Values estimated by a neural network (not calculations)

LaY₃Se₄ (#221); ML-r²SCAN+rVV10; estimated electronic band gap 0.00 eV
C₈H₈N₈O₇ (#2); ML-optB86b-vdW; estimated electronic band gap 1.73 eV